Estimates, from a fitted model

For each compound: ML-estimated band gap [eV]; ML-estimated bulk modulus B [GPa]; ML-estimated total thermal conductivity [W/(m K)]
As2 Be1 P1 Sn1 Tm1: 0.73, 70, 2.7
Cs₀.₇₅Rb₀.₂₅Cl: 7.96, 18, 0.70
K₃Sb₀.₂P₀.₈: 1.08, 16, 1.0
Gd2 Se5 Sn1: 0.83, 69, 0.9
K₂SnAu₂S₃.₈₄Se₀.₁₆: 2.67, 17, 0.70
Hf0.03Zr0.97Fe0.17Se2: 0.40, 51, 1.8
As3 Pb1 Se6 Tl1: 1.09, 32, 0.52
In0.48Ga0.52N: 1.86, 160, 42